Estimates, from a fitted model

Columns: ML-estimated band gap [eV]; ML-estimated volume per atom [Å³]; ML-estimated energy of formation [eV/atom]; ML-estimated room-temperature thermal conductivity [W/(m K)]; ML-estimated highest zone-centre phonon frequency [cm⁻¹]
Cr2Hg3Br3Cl6 2.20 26.7 -1.0 0.56 375
YP₀.₀₂Ta₀.₉₈O₄ 5.03 12.22 -3.6 3.23 833
NdTlS2 2.06 27.3 -1.7 1.23 238
Ca₀.₈₇Sr₀.₁₃Te 3.51 32.6 -1.9 3.41 198
C2/m Ho5Si0.05S6.95 2.24 22.4 -2.3 2.44 340
La0.76Bi1.24S3 1.11 25.0 -1.1 0.71 302
W0.99Cr0.01Se2 1.53 20.2 -0.64 27.5 317
GeK₂S₄Sr 3.76 26.2 -1.5 1.32 413
HgPrRbS₃ 2.93 27.6 -1.5 0.78 314
Ca₂Y₂Si₄H₁.₄Li₀.₆CO₁₆ 7.09 11.86 -3.1 1.86 1661
Br₅ClLi₂Sn 3.01 27.3 -1.3 0.77 338
Mo₀.₆W₀.₄O₃ 2.65 13.69 -2.0 4.29 1035
Gd₁.₉₂Cr₀.₀₈Mo₃O₁₂ 3.59 15.30 -2.6 2.10 950
Na₁.₆Ag₀.₄S₄SiCd 3.01 23.2 -1.0 0.82 552
Cl₃GeK 3.91 29.2 -1.5 0.78 312
Ca₀.₁₈GdB₂.₈₂O₆ 6.64 10.16 -3.1 4.72 1394
F₃FeH₃N 3.48 9.39 -1.5 2.03 2440
Fd-3m Au₀.₅Ag₀.₅In₅O₈ 2.79 13.28 -1.7 4.78 697
Al₁.₀₁Ga₀.₉₉O₃ 6.19 9.33 -2.9 12.6 759
AlBa₂N₃Zn 2.09 17.08 -0.9 1.55 712
Mo0.2W0.8S2 2.08 17.73 -0.9 82 464
Ge₀.₅Si₀.₅O₂ 6.80 12.83 -2.6 8.1 1077
InSe₃Tm 1.74 27.4 -1.3 1.22 230
R-3m Na₀.₈Tl₀.₂ScTe₂ 1.10 29.3 -1.3 1.04 241
InSb0.03As0.97 0.37 28.0 -0.28 13.2 220
Zn3In2H8Pb3O16 2.49 10.56 -1.3 2.35 1785
Cu₆Hg₃Te₁₂Tl₄ 0.37 28.6 -0.17 0.77 180
AgCd₂S₄Sc 2.12 22.1 -1.0 1.16 342
KO₆S₂Sc 5.55 15.11 -2.2 2.26 1082
I4/mmm Ba2CoAg2Te2O2 1.29 21.7 -1.4 1.13 384
P3₁ BaCu₂Ge₀.₂Sn₀.₈Se₄ 1.64 26.1 -0.8 0.70 265
CdNi₃O₄ 2.25 10.02 -1.2 8.5 531